* tetragonal BaAgCdGaSe4 in I-4: ML-HSE06+D3 E_form -1.0 eV per atom
* rhombohedral Cr2GeVS6 in R3, interstitial H (H_i): an ML model of the study of a defect (r2SCAN+rVV10, against HSE06's band edges) (remark: further charges may be stable) E_form (mid-gap Fermi level, growth conditions favoring the defect) 1.3 eV
* β-Al1.25Ga0.75O3/β-Al1.5In0.25Ga0.25O3 on β-Al1.25In0.25Ga0.5O3(−201): an ML model of a dielectric-dependent hybrid with spin–orbit coupling (remark: this method failed a lab check) conduction band offset Ec(β-Al1.5In0.25Ga0.25O3) − Ec(β-Al1.25Ga0.75O3) 0.0 eV
* trigonal La2In3 in P-3m1, neutral missing In atom (v_In), In-rich limit: ML-DFT (r2SCAN) defect formation enthalpy ΔHf 1.4 eV
* melt-quenched amorphous (SiO2)0.591(La2O3)0.136(MgO)0.159(TiO2)0.114: ML-hybrid DFT (HSE06) (remark: a learned potential made the glass) predicted energy gap including band tails 4.9 eV
* melt-quenched amorphous Si13As21Te66: ML-r2SCAN+D3 (remark: a learned potential made the glass) predicted gap without tail states 1.1 eV
* tetragonal Lu2Ag2In in P4/mbm: ML-DFT (r2SCAN) electron-phonon resistivity at 300 K 35 uOhm cm
* tetragonal NaGdSi2N4 in I-4: ML-DFT (r2SCAN) predicted band gap 3.3 eV
* monoclinic Tl3Ga5O12 in P21: ML-DFT (r2SCAN) (remark: without LO-TO splitting) top zone-centre optical mode 734 cm^-1
* orthorhombic ordered LaGe0.5Si0.5 in Cmc21: ML-DFT (r2SCAN) E_form -0.8 eV per atom
* Zn3Ga2S6 in C2, (20-1) surface: ML-DFT (r2SCAN) E_surf 0.6 J/m2
* melt-quenched amorphous Nb25Ge12Te9S54: ML-r2SCAN with HSE06's shift (remark: a learned potential made the glass; this method failed a lab check) predicted Tauc gap 1.7 eV
* rhombohedral Sc4Ru2CuPt in R-3m: ML-DFT (r2SCAN) modulus of rigidity 53 GPa
* rhombohedral antimony (Sb) in R-3m, dilute Ga impurity: ML-r2SCAN+rVV10 E_sol relative to the pure solute element 0.2 eV
* half-Heusler LiAlGe(100)/tetragonal MgF2(100): ML-r2SCAN+rVV10 with HSE06 band edges valence band offset Ev(LiAlGe) − Ev(MgF2) 7.0 eV
* PdSe2 in P-3m1: ML-PBEsol with spin–orbit coupling electron-phonon resistivity at 300 K 29 uOhm cm